ML-r2SCAN+rVV10 with HSE06 band edges predicts that the BaO-terminated BaZrO3(001) (cubic perovskite type)/Re(0001) interface has an electron barrier of 1.5 eV.
ML-r2SCAN+rVV10 with HSE06 band edges gives the In2O3(01−12) (corundum structure)/Ni(111) interface an electron barrier of -0.1 eV.
ML-r2SCAN+rVV10 with HSE06 band edges gives the ZnWO4(010) (wolframite type)/Be(0001) interface an electron barrier of 0.6 eV.
ML-r2SCAN+rVV10 with HSE06 band edges gives the MgCO3(10−14) (calcite type)/Mg(0001) interface an electron barrier of 1.8 eV.
ML-r2SCAN+rVV10 with HSE06 band edges gives the LaPO4(001) (monazite type)/Ag(001) interface an electron barrier of 3.1 eV.
ML-r2SCAN+rVV10 with HSE06 band edges predicts that the C(110) (diamond structure)/CuPd(110) interface has an electron barrier of 4.1 eV.
ML-r2SCAN+rVV10 with HSE06 band edges gives the ZnO(11−20) (wurtzite type)/Sb(0001) interface an electron barrier of 0.5 eV.
ML-r2SCAN+rVV10 with HSE06 band edges predicts that the KMgF3(110) (cubic perovskite type)/Ga(010) interface has an electron barrier of 3.3 eV.
ML-r2SCAN+rVV10 with HSE06 band edges gives the La2O3(0001) (A-type sesquioxide type)/Bi(0001) interface an electron barrier of 2.8 eV.
ML-r2SCAN+rVV10 with HSE06 band edges predicts that Re(0001) on TeO2(101) (paratellurite structure) has an electron barrier of 1.9 eV.
ML-r2SCAN+rVV10 with HSE06 band edges gives the Sr2TiO4(001) (K2NiF4 type)/Al(111) interface an electron barrier of -0.2 eV.
ML-r2SCAN+rVV10 with HSE06 band edges predicts that the Y2Si2O7(110) (thortveitite type)/Cu(001) interface has an electron barrier of 2.4 eV.
ML-r2SCAN+rVV10 with HSE06 band edges predicts that the K-terminated KMgF3(001) (cubic perovskite type)/CoAl(110) interface has an electron barrier of 5.2 eV.
ML-r2SCAN+rVV10 with HSE06 band edges predicts that the YOF(0001) (rhombohedral oxyfluoride type)/Re(0001) interface has an electron barrier of 3.0 eV.
ML-r2SCAN+rVV10 with HSE06 band edges predicts that the HfGeO4(001) (scheelite type)/Co(0001) interface has an electron barrier of 2.1 eV.
ML-r2SCAN+rVV10 with HSE06 band edges predicts that the ZrO2(210) (polar orthorhombic hafnia structure)/Cd(0001) interface has an electron barrier of 1.7 eV.
ML-r2SCAN+rVV10 with HSE06 band edges predicts that Cu3Au(111) on TeO2(100) (paratellurite structure) has an electron barrier of 1.8 eV.
ML-r2SCAN+rVV10 with HSE06 band edges predicts that CuAu(101) on MgSiN2(100) (β-NaFeO2 structure) has an electron barrier of 3.5 eV.
ML-r2SCAN+rVV10 with HSE06 band edges predicts that the ZnTiO3(0001) (ilmenite type)/Cu(001) interface has an electron barrier of 1.8 eV.
ML-r2SCAN+rVV10 with HSE06 band edges gives the ThO2(111) (fluorite type)/Rh(111) interface an electron barrier of 2.9 eV.
ML-r2SCAN+rVV10 with HSE06 band edges predicts that the Sn-terminated SrSnO3(010) (orthorhombic perovskite type)/NiAl(110) interface has an electron barrier of 0.6 eV.
ML-r2SCAN+rVV10 with HSE06 band edges gives the ZnF2(100) (rutile type)/Pb(111) interface an electron barrier of 0.3 eV.
ML-r2SCAN+rVV10 with HSE06 band edges gives the WO3(−101) (monoclinic tungsten trioxide type)/Rh(111) interface an electron barrier of 0.1 eV.
ML-r2SCAN+rVV10 with HSE06 band edges gives the SiO2(0001) (quartz structure)/Cu(111) interface an electron barrier of 2.6 eV.
ML-r2SCAN+rVV10 with HSE06 band edges gives the Ga2O3(11−20) (corundum structure)/Cr(110) interface an electron barrier of 0.3 eV.
ML-r2SCAN+rVV10 with HSE06 band edges gives the MgCO3(10−14) (calcite type)/Pd(111) interface an electron barrier of 3.3 eV.
ML-r2SCAN+rVV10 with HSE06 band edges predicts that the TeO2(100) (paratellurite type)/Ir(111) interface has an electron barrier of 2.2 eV.
ML-r2SCAN+rVV10 with HSE06 band edges predicts that TiAl(101) on CaMoO4(001) (scheelite structure) has an electron barrier of 0.5 eV.
ML-r2SCAN+rVV10 with HSE06 band edges predicts that the CaSnO3(001) (orthorhombic perovskite type)/Ru(0001) interface has an electron barrier of 0.7 eV.
ML-r2SCAN+rVV10 with HSE06 band edges gives Cr(110) on CdF2(110) (fluorite structure) an electron barrier of -0.1 eV.
ML-r2SCAN+rVV10 with HSE06 band edges gives K(110) on TiO2-ended BaTiO3(001) (cubic perovskite structure) an electron barrier of -0.3 eV.
ML-r2SCAN+rVV10 with HSE06 band edges predicts that the InTaO4(−111) (wolframite type)/Cu(111) interface has an electron barrier of 2.1 eV.